Estimated by a model fitted to DFT

Compound  Symmetry  Case  Functional  Remark  Result
monoclinic Ga2O3  -  Cl atom occupying an O site paired with Mo on the Ga site  surrogate HSE06  shallow levels aren't counted  ε(+4/+3) − E_V 1.02 eV
zinc-blende SiC  -  bromine replacing a silicon atom paired with a Cr_C substitution  ML-estimated HSE06  shallow levels aren't counted  (+3/+2) level measured from the valence band maximum 0.58 eV
In0.5Ga0.5As, with In and Ga in alternate (001) planes (the real alloy is mostly random)  -  nearest-neighbor pair of the Ga vacancy and a Ge atom occupying a Ga site  ML-HSE06  shallow levels aren't counted  energy of the 0/-1 transition above the valence band top 0.06 eV
monoclinic HfO2  -  complex of K in place of one Hf atom and a K_i interstitial  ML-estimated HSE06  shallow levels aren't counted  ε(+1/0) − E_V 0.81 eV
monoclinic ZrO2  P21/c  complex of a vacancy on the Zr site and the Zr vacancy  estimated HSE06  shallow levels aren't counted  position of the -3/-4 level above the VBM 2.15 eV
germanium  -  nearest-neighbor pair of a Sn_Ge substitution and fluorine replacing a germanium atom  estimated HSE06  shallow levels aren't counted  energy of the 0/-1 transition above the valence band top 0.54 eV
θ-Al2O3  -  Be at a site normally held by Al next to the Cu_i defect  surrogate HSE06  shallow levels aren't counted  location of ε(+1/0) above the valence band edge 2.92 eV
rhombohedral LaAlO3  R-3c  Cu at a La site paired with Ta at an Al site  estimated HSE06  shallow levels aren't counted  +2/+1 level, VBM-referenced 0.65 eV
silicon  -  nearest-neighbour configuration of Pd substituting for Si and the In_Si substitutional defect  surrogate HSE06  shallow levels aren't counted  transition level above valence band (0/-1) 0.76 eV
InGaZnO4  P2/m  Zn_Ga substitution beside Y on the In site, an ordered alloy  ML-HSE06  shallow levels aren't counted  ε(0/-1) above the valence band maximum 0.65 eV
rutile GeO2  -  carbon substituting for oxygen paired with titanium at a germanium site  ML-HSE06  shallow levels aren't counted  thermodynamic +2/0 level above the valence band 1.91 eV
hexagonal BN  -  C substituting for B paired with a Zr_B substitution  ML-HSE06  shallow levels aren't counted  0/-1 level relative to the VBM 4.55 eV
zinc-blende GaAs  -  Hf at a site normally held by Ga next to one Ga atom in an interstitial position  ML-estimated HSE06  shallow levels aren't counted  +2/0 level relative to the VBM 1.14 eV
alpha-quartz SiO2  P3221  Ga_Si-Fe_i pair  ML-HSE06  shallow levels aren't counted  (0/-1) level measured from the valence band maximum 5.57 eV
cubic Y2O3  Ia-3  complex of an extra Be atom between lattice sites and Cd occupying one Y site at nearest-neighbour separation  ML-predicted HSE06  shallow levels aren't counted  location of ε(-1/-3) above the valence band edge 5.53 eV
bixbyite In2O3  -  Si on In's site next to interstitial Ni  ML-estimated HSE06  shallow levels aren't counted  thermodynamic charge transition level (+2/+1) from the valence band 2.03 eV